A fitted model's guesses for known or invented materials.

| compound | symmetry | functional | refractive index at 589 nm |
|---|---|---|---|
| MgPtO3 | P6322 | ML-r²SCAN shifted to the HSE06 gap | 2.38 |
| Cu3Zn2Ga3S8 | P-4 | ML-r²SCAN+rVV10 shifted to the HSE06 gap | 2.70 |
| Rb3K5Br8 | R-3m | ML-r²SCAN+rVV10 shifted to the HSE06 gap | 1.64 |
| B2TeS2 | P1 | ML-r²SCAN+rVV10 shifted to the HSE06 gap | 2.91 |
| N6H6BFO2 | P21/c | ML-r²SCAN+rVV10 shifted to the HSE06 gap | 1.65 |
| SrPb2Cl6 | Pnma | ML-r²SCAN+rVV10 shifted to the HSE06 gap | 2.08 |
| KLi2Sb | Fm-3m | ML-r²SCAN shifted to the HSE06 gap | 3.07 |
| Sn14H8O4 | Cc | ML-r²SCAN+rVV10 shifted to the HSE06 gap | 3.73 |
| Mg2OsH6 | Fm-3m | ML-r²SCAN shifted to the HSE06 gap | 2.20 |
| Mo2CuTeO6 | C2/m | ML-r²SCAN shifted to the HSE06 gap | 2.76 |
| aluminium thiophosphate (AlPS4) | I222 | ML-r²SCAN+rVV10 shifted to the HSE06 gap | 2.14 |
| KLaS4 | P4/nbm | ML-r²SCAN+rVV10 shifted to the HSE06 gap | 2.42 |
| Ag6MoF12 | R-3 | ML-r²SCAN shifted to the HSE06 gap | 1.48 |
| Ba3(YO3)2 | Pnnm | ML-r²SCAN shifted to the HSE06 gap | 1.96 |
| Zr4H4CdN10 | Pbcn | ML-r²SCAN+rVV10 shifted to the HSE06 gap | 2.60 |
| KCuCl4 | P213 | ML-r²SCAN+U+rVV10 shifted to the HSE06 gap | 2.46 |
| MgIn4O7 | P212121 | ML-r²SCAN+rVV10 shifted to the HSE06 gap | 2.04 |
| Sr2CaPSb | Cmc21 | ML-r²SCAN+rVV10 shifted to the HSE06 gap | 3.45 |
| Sr2O(OH)2 | P-3m1 | ML-r²SCAN+rVV10 shifted to the HSE06 gap | 1.69 |
| LaYGa2GeS8 | C2 | ML-r²SCAN shifted to the HSE06 gap | 2.54 |
| Na4Tb2HoUO8 | C2 | ML-r²SCAN shifted to the HSE06 gap | 2.10 |
| RbGaCr2O8 | P-3m1 | ML-r²SCAN shifted to the HSE06 gap | 2.04 |
| LuBeScHfO6 | P21 | ML-r²SCAN shifted to the HSE06 gap | 1.99 |
| CdHgGeTe3 | P3 | ML-r²SCAN+rVV10 shifted to the HSE06 gap | 4.39 |